1. Ru2Zn3Zr3 (P6_3/mcm, no. 193): ML-r2SCAN resistivity × MFP, worst axis 21.8 ×10⁻¹⁶ Ω m²
2. DyMgAu2 (R-3m): ML-r2SCAN reflectance at 633 nm 69.8 %
3. Al3Zn6Cu3Te4S8 (P21), (100) surface: ML-r2SCAN+rVV10 energy of occupied surface states above the valence band maximum 0.224 eV
4. Ca8In5P (I-4, no. 82): ML-r2SCAN root mean square (RMS) electron velocity on the Fermi surface 2.65 ×10⁵ m/s
5. Sr2RhCuGa4 (Amm2): ML-r2SCAN imaginary part of the dielectric function at 633 nm 10.7
6. Cu6Ga5Sr6Zn6 (P3m1, no. 156): ML-r2SCAN ε_2^inter(1 eV) 30.7
7. ordered Hf3Se0.5S1.5 (P2_1/m, no. 11): ML-r2SCAN A^U 0.65
8. SeTeZr (C2/m, no. 12): ML-r2SCAN+rVV10 mass-specific isochoric heat capacity at 298 K 0.241 J g⁻¹ K⁻¹
9. O5PdSrTb2 (P4/mbm, no. 127), 300 K: ML-r2SCAN thermal-conductivity-weighted median phonon group velocity 2.43 km/s
10. C2H12Cl6N6Sn (C2/c, no. 15): ML-r2SCAN+rVV10 cohesive energy per atom 3.73 eV/atom
11. B6NbNi12 (R-3m, no. 166): ML-r2SCAN localised surface plasmon Q factor (−ε_1/ε_2) for 633 nm light 0.25
12. AlBe21Ir14Mg7 (C2/m, no. 12): ML-r2SCAN B 169 GPa
13. NbO15Pb2Ti6 (P3m1, no. 156): ML-r2SCAN+U reflectance at 633 nm 13.5 %
14. FeH4N2NbO4 (Pccn, no. 56): ML-r2SCAN mean-field transition temperature T_MF 301 K
15. As2H12HgI2S12 (P-1, no. 2): ML-r2SCAN+rVV10 estimated smallest direct gap including spin–orbit coupling (SOC) 2.59 eV
16. H14Na8RuSn2 (P-1, no. 2): ML-r2SCAN + spin-orbit coupling spin-splitting strength α in the conduction band 0.0000 eV Å
17. BaCoGeP2 (I-4m2, no. 119): ML-r2SCAN B 66 GPa
18. Ag3MnTe8 (C2/m, no. 12): ML-r2SCAN+rVV10 reflectance at 550 nm 68.6 %
19. CaSBi (F-43m): ML-r2SCAN+rVV10 unscreened Drude plasma frequency ħω_p 5.34 eV
20. FeLiS4Ti (Cmcm, no. 63): ML-r2SCAN+U energetic preference for ferromagnetism over the lowest-lying alternative ordering -100 meV per magnetic atom
21. CaRhBi2 (Cmcm): ML-r2SCAN absorption cross section per unit volume of a small sphere in water from 400 to 700 nm 17.2 μm²/μm³
22. ordered Hf0.25Zr0.75Pd3 (P4/mmm, no. 123): ML-r2SCAN ħω_p,min 2.22 eV
23. Ge2Te2Y (R3m, no. 160): ML-r2SCAN+rVV10 density 5.77 g cm⁻³
24. (001) Mg2O4Sr surface (I4_1/a, no. 88), from the bulk band edges: ML-HSE06 CBM depth below vacuum 0.86 eV